Machine-learning estimates, not calculations

ML-DFT-HSE06 predicts that diffusion of the In_C-V_C complex in SiC in F-43m (3C, 3+ charge state) has a migration barrier of 6.6 eV.
estimated DFT-HSE06 predicts that a complex of a titanium atom occupying a hafnium lattice site and an interstitial nickel atom in hafnium oxide (HfO2) in Pca21 has a complex binding energy (isolated defects minus complex) for (Ti_Hf-Ni_i)^4+ from Ti_Hf^0 + Ni_i^4+ of 0.84 eV.